Estimates, from a fitted model

For each compound: ML-estimated lattice thermal conductivity [W/m·K]; ML-estimated bulk modulus [GPa]; ML-estimated heat of formation [eV/atom]
TaCrSe5 (P2_1/m, No. 11) | 2.9, 42, -0.70
Bi2Zn2Eu | 1.9, 40, -0.47
Ce0.91Ir4As11.67P0.3 | 5.8, 140, -0.59
Zn7Sm2GeSb2P6 | 2.6, 70, -0.55
CeVWN5 | 6.4, 130, -0.95
NiLiP | 4.8, 90, -0.68
Ba16Ag2GeSe16S3 | 0.8, 40, -2.00
GeSnTe3 | 0.8, 28, -0.19